# Values estimated by a neural network for materials that may not exist (not first-principles results)

RhSi/SiGe(001) interface by ML-r²SCAN with HSE06 band edges (remark: this method failed a lab check) => Schottky barrier to the conduction band 0.8 eV
VNi2Ga/diamond(111) interface by ML-r²SCAN with HSE06 band edges (remark: this method failed a lab check) => Schottky barrier to the conduction band 4.1 eV
ZrZn2/diamond(110) interface by ML-r²SCAN with HSE06 band edges (remark: this method failed a lab check) => Schottky barrier to the conduction band 4.2 eV
PdCu3/SiGe(001) interface by ML-r²SCAN with HSE06 band edges (remark: this method failed a lab check) => Schottky barrier to the conduction band 0.7 eV